ML estimates for materials that may not exist:

crystal  symmetry  system  theory  remark  result
Pd1 S2 Se1 Si1  C2/m, monoclinic  -  ML-HSE06 hybrid DFT  -  estimated band-gap energy 2.1 eV
Cs1 Li1 O1  C2/m, monoclinic  (31-1) surface  ML-r²SCAN+rVV10  -  VBM depth below vacuum 2.4 eV
La (111) on top of CaF2 (110)  -  -  ML-r²SCAN+rVV10 with HSE06 band edges  -  barrier height ΦBn 2.3 eV
Mo2 Nb1 O16 Y5  P-1, triclinic  -  ML-r2SCAN meta-GGA  -  hole effective mass 4 m₀
hexagonal Os (0001) contact on tetragonal SrO2 (001)  -  -  ML-r²SCAN+rVV10 with HSE06 band edges  this method failed a lab check  barrier height ΦBn 3.8 eV
I1 In1 Mn1 Se1  Pmmn, orthorhombic  -  ML-r²SCAN+rVV10  -  E_f -0.6 eV/atom
BaPbCr2O5  P21  -  ML-r²SCAN+U and HSE06  -  electronic contribution to the dielectric constant 4.7
single-layer MoS2/ZrC (100)  -  -  ML-r²SCAN+rVV10  -  unrelaxed work of separation W_sep 0.6 J/m²
Sc3Ti on amorphous Al2O3  -  -  ML-r2SCAN meta-GGA  a learned potential made the glass  unrelaxed work of separation 4.5 J/m²
HgSnS3  C2221  (111) surface, from the bulk band edges  ML-r²SCAN+rVV10  -  VBM depth below vacuum 6.4 eV
Lu2 O11 Ti4  C2/c, monoclinic  point defect Y_Ti  ML-DD-RSH-CAM  further charges may be stable  E(0/-) - E_VBM 1.9 eV
Li1 Mn2 P3  Imm2, orthorhombic  point defect Vac_Li^×, Li-rich conditions  ML-r2SCAN meta-GGA  -  ΔEf 2.0 eV
CsSiSN  C2  -  ML-r2SCAN meta-GGA  -  compression modulus 27 GPa
Au2 Mg13  P-1, triclinic  Au–Mg antisite pair, charge: 0  ML-r2SCAN meta-GGA  -  total energy change on exchanging the positions of two nearby atoms 0.3 eV
Rh1 Sb1 Te1  P213, cubic  point defect C_Te, at the chemical potential limit most favorable to the defect  ML-r²SCAN with HSE06 band edges  further charges may be stable  defect formation energy at mid-gap 4.6 eV
ZnGaScO4  Imma  -  ML-r2SCAN meta-GGA  -  E_f -2.6 eV/atom
Ca2 Fe1 O12 P3  C2/c, monoclinic  -  ML-HSE06 hybrid DFT  -  estimated band-gap energy 1.9 eV
La3 O16 Pa3 Pb2  Im-3m, cubic  -  ML-HSE06 hybrid DFT  -  estimated band-gap energy 2.9 eV
bilayer NaNbCl6  -  -  ML-r²SCAN+rVV10  this method failed a lab check  ideal work of separation 0.22 J/m²
Cd1 S3 Si1  Pc, monoclinic  -  ML-r2SCAN meta-GGA  -  static relative permittivity 8
SiO2/GeO2/La2O3-doped TiO2 glass (12.2 mol% SiO2, 8.1 mol% GeO2 and 1.5 mol% La2O3)  -  -  ML-r²SCAN with HSE06's shift  a learned potential made the glass; this method failed a lab check  estimated Eg (Tauc) 4.1 eV
interface between crystalline TiN and HfO2  -  -  ML-r2SCAN meta-GGA  a learned potential made the glass  unrelaxed work of separation 1.8 J/m²
bilayer PbO  -  -  ML-r²SCAN+rVV10  this method failed a lab check  ideal work of separation 0.35 J/m²
Ta2O5-Y2O3-TeO2-Sc2O3 glass (26 mol% Ta2O5, 23.6 mol% Y2O3 and 7.9 mol% Sc2O3, balance TeO2)  -  -  an ML model of a learned potential  -  density 5.7 g/cm^3